# Estimates from a network trained on simulations for known or invented materials

When amorphous Zr44Hf29Zn27 oxide is calculated with ML-r2SCAN meta-GGA (remark: a learned potential made the glass), the dielectric constant κ (static) is 21.